* rhombohedral Sb in R-3m, no. 166, dilute Nb impurity: ML-r²SCAN+rVV10 heat of solution with respect to the pure elemental solute 1.64 eV
* monoclinic As3 Sn2 Zn1 in Cc, no. 9, (110) surface plane: ML-r²SCAN+rVV10 workfunction 4.64 eV
* hexagonal Be1 Re3 Ti2 in P63/mmc, no. 194, (10-12) surface plane: ML-r²SCAN workfunction 4.13 eV
* monoclinic Cu4 Gd4 Rb2 S9 in C2/m, no. 12: ML-r²SCAN and r²SCAN+rVV10 ε(0) 13.7
* amorphous SiO2/HfO2 gate stack with 50% La–50% Pm oxide dipole layer: ML-r²SCAN (remark: a learned potential made the glass; this method failed a lab check; the HfO2 is largely crystalline) Vth shift -0.608 V
* amorphous (Al2O3)0.69(Nb2O5)0.31: ML-r²SCAN with HSE06's shift (remark: a learned potential made the glass; this method failed a lab check) estimated optical band gap Eg from the Tauc plot 4.41 eV
* Ag2ZnTeSe2S2 in Fmm2, Ag vacancy: ML-r²SCAN with HSE06 band edges (remark: further charges may be stable) (0/1−) CTL above the VBM 0.02 eV
* Cs2FeAs2O7 in P-421m, neutral O vacancy, O-rich: ML-r²SCAN+U energy of formation 2.25 eV
* monoclinic Au1 Cu1 O4 Sr1 in C2/c, no. 15: ML-HSE06 estimated Eg 2.25 eV
* cubic K2 O6 Sb1 Ta1 in P23, no. 195, potassium vacancy migration, ion charge: 2, path: the easiest: ML-HSE06 on a learned potential's paths diffusion barrier 0.85 eV
* orthorhombic Mg1 O3 Pt1 in Cmcm, no. 63: ML-r²SCAN ε(0) 15.3
* monoclinic Al1 Ba1 Pt1 Si2 in C2/m, no. 12: ML-r²SCAN estimated Eg 0.00 eV